Estimates, from a fitted model

Columns: ML-estimated thermal conductivity [W m⁻¹ K⁻¹]; ML-estimated enthalpy of formation [eV atom⁻¹]; ML-estimated volume per atom [Å³]; ML-estimated melting point [K]; ML-estimated bulk modulus K [GPa]
NbGa<sub>0.6525</sub>C<sub>0.2175</sub>, 12 -0.50 15.29 1984 185
P-43m Cu<sub>3</sub>VS<sub>3.97</sub>Se<sub>0.03</sub>, 4.4 -0.64 19.47 1347 47.4
Zn<sub>0.77</sub>Be<sub>0.23</sub>Se, 5.5 -0.9 21.3 1634 71
Pm-3m RbSrF3, 2.3 -3.7 20.1 1372 42.7
Li<sub>2</sub>YbLuF<sub>8</sub>, 2.9 -4.0 11.71 1311 80
KCl<sub>0.95</sub>F<sub>0.05</sub>, 4.2 -2.3 30.6 990 18.6
In<sub>0.68</sub>Ga<sub>0.32</sub>As, 8 -0.32 26.1 1182 63
ZnCr<sub>2</sub>Te<sub>4</sub>, 2.2 -0.47 25.9 1295 57
Fm-3m Zr<sub>0.7</sub>Y<sub>0.3</sub>O<sub>1.926</sub>, 2.5 -3.8 12.12 2608 167
Li<sub>3</sub>InAs<sub>2</sub>, 4.5 -0.69 19.08 1235 42.9
Cu<sub>3</sub>NbS<sub>3.3</sub>Se<sub>0.7</sub>, 2.9 -0.69 20.6 1386 44.7
Ia-3d Gd<sub>3</sub>In<sub>2</sub>Ga<sub>3</sub>S<sub>12</sub>, 1.3 -1.4 22.3 1370 65
BaSrGeSe<sub>4</sub>, 0.8 -1.5 30.0 1370 29.8
Zn<sub>0.95</sub>Be<sub>0.05</sub>Se, 7.4 -0.9 22.3 1673 66
Ca2VGaO6, 2.8 -2.9 11.06 1695 154
K<sub>4</sub>S<sub>4</sub>Zr, 1.3 -1.6 30.7 1179 20.6
CFe<sub>2</sub>H<sub>2</sub>O<sub>7</sub>P, 2.3 -1.7 10.62 951 65
AlIn<sub>2</sub>P<sub>3</sub>, 11 -0.49 23.6 1408 76
KYSe<sub>2</sub>, 3.2 -2.0 28.6 1719 39.5
R3m Te<sub>3</sub>In<sub>0.99</sub>Cr<sub>0.01</sub>Sb, 0.51 -0.24 31.2 800 34.1
MnTa<sub>3</sub>Se<sub>6</sub>, 2.9 -0.9 20.6 1621 67
Mn2Ni5As11, 10 -0.26 16.04 1063 104
AgPS<sub>2</sub>, 0.72 -0.26 20.5 821 30.7
MgSb, 2.9 -0.37 27.2 999 42.1
Na<sub>3</sub>SiP<sub>7</sub>, 2.2 -0.41 21.3 970 33.5
BeAl<sub>1.96</sub>Cr<sub>0.04</sub>O<sub>4</sub>, 25 -3.4 8.22 2223 239
Ti<sub>6</sub>CaS<sub>8</sub>, 2.1 -1.7 17.39 1873 94
H2 Ho1 Ni2, 39 -0.47 10.30 1338 114
Cs<sub>4</sub>PdCl<sub>6</sub>, 0.55 -1.8 35.2 753 13.9
P4/nmm AgYSeO, 1.7 -2.1 18.01 1672 80
Sb<sub>2</sub>S<sub>2.7</sub>Se<sub>0.3</sub>, 1.0 -0.28 24.6 803 28.8
Ibam K<sub>2</sub>SnAs<sub>2</sub>, 1.3 -0.49 33.2 909 20.3